| Compound | Method | Remark | Formation energy [eV atom⁻¹] |
|---|---|---|---|
| amorphous Ge0.44Te0.04Se0.52 | ML-r2SCAN+D3 | a learned potential made the glass | -0.14 |